Estimated by a model fitted to DFT

## Ba5Ta4O15(0001) covered by BiTaO4(010)
ML-estimated r²SCAN+rVV10 results
work of separation: 1.07 J m-2

## B6As(10-11) covered by Ni3Se2(01-12)
ML-estimated r²SCAN+rVV10 results
remark: this method failed a lab check: work of separation
work of separation: 1.45 J m-2